# Values estimated by a neural network for real and hypothetical materials (not calculations)

Crystal, Space group, Theory, Width of hyperbolic range [eV]
LaMgInAl, "Pmmm, #47", ML-r2SCAN, 0.000